Compound; Space group; System; Functional; Remark; Formation energy E_f of the defect with charge +2 for a Fermi level at the top of the valence band [eV]
Gd2Ti2O5S2; Ibam; Ti vacancy, in the growth that favours it most; ML-r2SCAN with HSE06 band edges; further charges may be stable; 4.73
Cs8NaYZr3As8; P222, orthorhombic; V_{Na} center, in the growth that favours it most; ML-r2SCAN+rVV10 with HSE06 band edges; further charges may be stable; 1.07
Na3VSe4; P212121; interstitial Na, in the growth that favours it most; ML-r2SCAN with HSE06 band edges; further charges may be stable; -0.74
ordered Mg0.5Zn0.5Se0.5S0.5; P3m1, trigonal; Ir_{Mg} center, in the growth that favours it most; ML-r2SCAN with HSE06 band edges; further charges may be stable; 0.51